# Predictions of a model fitted to DFT for materials that may not exist (not calculations)

ML-r²SCAN with HSE06 band edges run on ZrGa₂ in contact with F-terminated diamond(110) (remark: this method failed a lab check) finished: electron barrier = 0.60 eV